Machine-learning estimates, not calculations

According to ML-r2SCAN+rVV10, the HoTl (111)/ScRh$_{3}$ (111) interface has an ideal work of separation of 3.39 J m-2.

According to ML-r2SCAN+rVV10, P-3m1 MgCl2(0001) on Fm-3m PrN(100) has an ideal work of separation of 0.25 J m-2.

At the ML-r2SCAN+rVV10 level, the Pt (111)/tungsten carbide-type MoC (10$\bar{1}$1) interface (remark: this method has passed no lab check, and failed one on pairs that react) shows an ideal work of separation of 4.33 J m-2.

According to ML-r2SCAN+rVV10, the BiTi$_{8}$O$_{7}$ (010)/Ta$_{2}$AlC (0001) interface has an ideal work of separation of 3.58 J m-2.

At the ML-r2SCAN+rVV10 level, P6/mmm AlB2(10-12) on P4/mmm BaNb4O6(001) shows an ideal work of separation of 1.95 J m-2.

According to ML-r2SCAN+rVV10, the V$_{2}$C (010)/PdCoO$_{2}$ (01$\bar{1}$2) interface has an ideal work of separation of 3.49 J m-2.

According to ML-r2SCAN+rVV10, the YGe$_{3}$ (021)/RhTe (10$\bar{1}$0) interface has an ideal work of separation of 1.65 J m-2.

According to ML-r2SCAN+rVV10, Pm-3n Cr3Si(100) on Fdd2 Y3Ge5(001) has an ideal work of separation of 2.82 J m-2.

According to ML-r2SCAN+rVV10, the ZrS (001)/PdCu$_{3}$ (100) interface has an ideal work of separation of 1.78 J m-2.

At the ML-r2SCAN+rVV10 level, the PdAs$_{2}$ (110)/SrGd$_{2}$O$_{4}$ (001) interface (remark: this method failed a lab check: work of separation) shows an ideal work of separation of 0.81 J m-2.

According to ML-r2SCAN+rVV10, the Pd (111)/SiO$_{2}$ (111) (α-cristobalite type) interface (remark: this method failed a lab check: a work of adhesion's change between two substrates) has an ideal work of separation of 0.78 J m-2.

At the ML-r2SCAN+rVV10 level, the Fe$_{3}$Al (111)/YbSi$_{2}$ (11$\bar{2}$1) interface shows an ideal work of separation of 3.31 J m-2.

At the ML-r2SCAN+rVV10 level, the YGe (010)/MgSiAs$_{2}$ (110) interface (remark: this method failed a lab check: work of separation) shows an ideal work of separation of 1.53 J m-2.

At the ML-r2SCAN+rVV10 level, the La (001)/calcite-type CaCO$_{3}$ (10$\bar{1}$4) interface (remark: this method failed a lab check: a work of adhesion's change between two substrates) shows an ideal work of separation of 0.61 J m-2.

According to ML-r2SCAN+rVV10, P42/mnm RuO2(100) on R-3m BaSiF6(11-20) (remark: this method failed a lab check: work of separation) has an ideal work of separation of 0.3 J m-2.

According to ML-r2SCAN+rVV10, the Ni$_{3}$Si (111)/CoSi$_{2}$ (111) interface has an ideal work of separation of 3.57 J m-2.